# ML estimates for known or invented materials

We ran ML-r2SCAN meta-GGA on a crystalline VAlC₂ gate electrode on a-ZrO₂ (remark: a learned potential made the glass; this method failed a lab check) and found that its effective work function is 3.72 eV.